Properties predicted by machine learning (not simulated directly).

With ML-r2SCAN with HSE06 band edges, we obtain for the interface between MoAl5 and Si(111), with S segregation (remark: this method failed a lab check) an electron barrier of 0.46 eV.

Calculations on the (101) face of Ir3Pt2P2 [Pmmm] with ML-r2SCAN+rVV10 yield a work function of 5.22 eV.

With ML-r2SCAN with HSE06 band edges, we obtain for a substitutional Cr impurity at the Sc site (CrSc) in scandium(III) selenide [Fddd] (in the growth environment that most promotes this defect) (remark: further charges may be stable) a formation energy with Fermi level in mid gap of 0.25 eV.

With ML-r²SCAN, we obtain for the (111) face of Zn2MnSn [Fm-3m] a work function of 4.37 eV.

Calculations on tetragonal ZnSiAs2(110) on top of monoclinic Al2O3(100) with ML-r2SCAN+rVV10 (remark: this method failed a lab check) yield a work of separation of 0.27 J/m².

Calculations on Zr3Ba on amorphous ZrO2 with ML-r²SCAN (remark: a learned potential made the glass; this method failed a lab check) yield an effective work function of 3.55 eV.

With ML-HSE06 + SOC, we obtain for CdS0.25Se0.5625Te0.1875/Al0.8125Ga0.1875As0.125Sb0.875 on GaSb(001) (remark: this method failed a lab check) a hole barrier from the first layer into the second of -0.97 eV.

With ML-r2SCAN+rVV10, we obtain for the (01-12) face of La4N2Cl [R-3m] a surface energy of 0.76 J/m².

With ML-r²SCAN, we obtain for Pd6PtAg [P4/mmm] a shear modulus of 52 GPa.

With ML-r²SCAN, we obtain for the (10-11) face of Y4PdAg2Ga [R-3m] a work function of 3.11 eV.

Calculations on Ga7SbSi8O28 [P1] with ML-HSE yield an electronic permittivity of 3.05.

With ML-r2SCAN+rVV10, we obtain for a-SiSnGeOx (Si:Sn:Ge = 53:26:21) (remark: a learned potential made the glass) a formation energy of -2.34 eV/atom.

Calculations on the ZnWO4(010)–Nb(110) interface with ML-r2SCAN+rVV10 (remark: this method failed a lab check) yield a work of separation of 2.06 J/m².

With ML-r2SCAN+rVV10, we obtain for the Si-terminated Mo3Si(110)–W(110) interface (remark: this method failed a lab check) a work of separation of 4.65 J/m².

Calculations on PtAlNbO6 [P312] with ML-HSE yield a formation energy of -2.06 eV per atom.

Calculations on the (001) face of W5Sn3 [I4/mcm] with ML-RPBE yield an adsorption energy of O by RPBE of 0.49 eV.